HfFeMn4 (F-43m)
functional: ML-r2SCAN
volume scaling exponent of the magnetic moment: 1.23